Approximate values from a learned model for real and hypothetical materials (not calculations)

formula  symmetry  theory  bandwidth of hyperbolic dispersion [eV]
ZrP  Pnma, no. 62  ML-r2SCAN  0.000
Pt₂ZnSc  Pmmn, no. 59  ML-r2SCAN  0.000
Ag₂SrBaSb₂  P-3m1, no. 164  ML-r2SCAN+rVV10  0.000
Fe₃Zn₄V₃Ti₆Y₆  C2/m, no. 12  ML-r2SCAN  0.000
IrTaTi₂C  Cmmm, no. 65  ML-r2SCAN  0.000
Au₈Ag₈Sc₁₀Mg  C2/m, no. 12  ML-r2SCAN  0.000
NbW2B  Cmcm  ML-r2SCAN  0.000
Pd6Cd5In  Immm  ML-r2SCAN  0.000